Properties predicted by machine learning for possibly hypothetical materials:

ML-DFT (r2SCAN) run on Gd3PdGaS7 (space group P63), at 300 K finished: isotopically pure lattice thermal conductivity = 1.45 W/m-K
ML-r²SCAN+rVV10 run on CsHg3Br7 (space group C2/m), temperature: 300 finished: κ_L (avg., isotopically pure, 300 K, r2SCAN-BTE) = 0.268 W/m-K
ML-DFT (r2SCAN) run on lithium niobite (LiNbO2), at 300 kelvin finished: isotopically pure lattice thermal conductivity = 20.6 W/m-K
ML-DFT (r2SCAN) run on MgY2SnO6 (space group R3), at 300 K finished: isotopically pure lattice thermal conductivity = 7.9 W/m-K
ML-DFT (r2SCAN) run on CaDy4Ga2TeS9 (space group P-1), at 300 kelvin finished: isotopically pure lattice thermal conductivity = 1.55 W/m-K
ML-DFT (r2SCAN) run on YAlGeO5 (space group Pbam) finished: κ_L (avg., isotopically pure, 300 K, r2SCAN-BTE) = 11.4 W/m-K
ML-DFT (r2SCAN) run on NaMnGaGeP2S2 (space group P2) finished: κ_L (avg., isotopically pure, 300 K, r2SCAN-BTE) = 3.4 W/m-K
ML-DFT (r2SCAN) run on Zn2Ta2O7 (space group C2/c), at 300 kelvin finished: isotopically pure lattice thermal conductivity = 3.8 W/m-K
ML-DFT (r2SCAN) run on BiNiIO6 (space group P-31c), at 300 kelvin finished: isotopically pure lattice thermal conductivity = 4.9 W/m-K
ML-DFT (r2SCAN) run on YAlGa2P4 (space group Pmc2_1) finished: κ_L (avg., isotopically pure, 300 K, r2SCAN-BTE) = 10.4 W/m-K
ML-r²SCAN+rVV10 run on ZnAl2Te4 (zinc aluminum telluride) (space group I-4), at 300 kelvin finished: isotopically pure lattice thermal conductivity = 6.6 W/m-K
ML-DFT (r2SCAN) run on La4As2O4S5 (space group P1) finished: κ_L (avg., isotopically pure, 300 K, r2SCAN-BTE) = 1.59 W/m-K